Q: What does ML-r2SCAN give for a (0 0 1)-oriented HfZr$_2$Ta$_2$Au$_2$Si surface (Cmcm, no. 63)?
A: The E$_{vac}$ − E$_F$ is 3.98 eV.

Q: What does ML-r2SCAN give for Y$_3$AlS$_6$ (Cmc2$_1$, no. 36) (remark: without LO-TO splitting)?
A: The top zone-centre optical mode is 462 cm^-1.

Q: What does ML-r2SCAN+rVV10 with HSE06 band edges give for Hf(0001) on top of Y$_2$Si$_2$O$_7$(110) (thortveitite type)?
A: The Schottky barrier to the conduction band is 1.61 eV.

Task: estimate the ML-r2SCAN+rVV10 with HSE06 band edges result for monolayer WS2 on PdBi2 (remark: this method failed a lab check).
Answer: Schottky barrier to the conduction band 0.34 eV

Task: estimate the ML-r2SCAN result for Y12Ta2WTcO28 (P2).
Answer: electron effective mass 15.9 mₑ

Task: estimate the ML-r2SCAN+rVV10 result for AlCd2GaAg2S6 (P21).
Answer: hole mass 1.62 mₑ

Q: What does ML-r2SCAN give for ordered Sr$_{2.5}$Ca$_{2.5}$CdO$_6$ (P2, no. 3)?
A: The compression modulus is 107 GPa.

Q: What does ML-r2SCAN+U give for ZrMoO$_4$ (C2/m, no. 12) (calculated at 300 K)?
A: The lattice thermal conductivity without isotope scattering is 20.8 W m⁻¹ K⁻¹.

Q: What does ML-r2SCAN give for a (1 1 1)-oriented Hf$_3$CoO$_2$C surface (Fd$\bar{3}$m, no. 227)?
A: The H adsorption energy (r2SCAN) is -1.14 eV.

Q: What does ML-r2SCAN+rVV10 give for I-42m Cu2CdSnS4(001) on R-3m KDyS2(0001) (remark: this method failed a lab check)?
A: The work of interfacial separation is 0.49 J/m².

Task: estimate the ML-r2SCAN result for amorphous silicon strontium oxynitride (Si$_{0.87}$Sr$_{0.13}$O$_{1.383}$N$_{0.324}$) (remark: a learned potential made the glass).
Answer: per-atom formation energy -2.56 eV/atom

Q: What does ML-r2SCAN give for Pd$_4$Zn$_2$GaSn (P4/mmm, no. 123)?
A: The estimated bandgap is 0.00 eV.